Surrogate-model predictions

1. CdTe, diffusion of Cd-site Y via Cd vacancies, singly negative: ML-DFT-HSE06 migration barrier 1.29 eV
2. bixbyite In2O3, diffusion of In-site Li via In vacancies, net charge -5: surrogate DFT-HSE06 migration barrier 1.6 eV
3. cuprite Cu2O, interstitial Br diffusion, singly negative: estimated DFT-HSE06 migration barrier 0.25 eV
4. GaN, interstitial W diffusion, net charge 0: ML-estimated DFT-r2SCAN migration barrier 1.71 eV
5. ZnS [F-43m], Al migration by the interstitial mechanism, zinc-blende, charge -1: ML-DFT-r2SCAN migration barrier 1.02 eV
6. MgO [Fm-3m], Ge migration by the vacancy mechanism, rock-salt, on Mg's site, paired with a vacancy of Mg, charge -2: ML-estimated DFT-r2SCAN migration barrier 2.15 eV
7. rhombohedral LaAlO3, interstitial Si diffusion, net charge +4: estimated DFT-r2SCAN migration barrier 2.24 eV
8. CaF2 [Fm-3m], Zr migration by the vacancy mechanism, fluorite-type, on Ca's site, paired with a vacancy of Ca, charge 0: ML-DFT-HSE06 migration barrier 2.81 eV
9. ordered crystalline InGaZnO4, interstitial Ti diffusion, doubly positive: surrogate DFT-HSE06 migration barrier 1.11 eV
10. monoclinic HfO2, interstitial vanadium diffusion, singly positive: surrogate DFT-HSE06 migration barrier 2.75 eV
11. GaAs, interstitial vanadium diffusion, singly positive: estimated DFT-HSE06 migration barrier 0.99 eV
12. zircon-type HfSiO4, diffusion of O-site Cl via O vacancies, singly negative: ML-estimated DFT-r2SCAN migration barrier 4.43 eV
13. Rh [Fm-3m], Pt migration by the vacancy mechanism, fcc, on Rh's site, paired with a vacancy of Rh: ML-estimated DFT-r2SCAN migration barrier 1.91 eV
14. ZnSe [F-43m], Sc migration by the interstitial mechanism, zinc-blende, charge +3: ML-DFT-HSE06 migration barrier 1.23 eV
15. θ-Al2O3, diffusion of O-site C via O vacancies, doubly positive: ML-predicted DFT-r2SCAN migration barrier 2.74 eV
16. InP, interstitial Mo diffusion, singly positive: ML-predicted DFT-HSE06 migration barrier 1.13 eV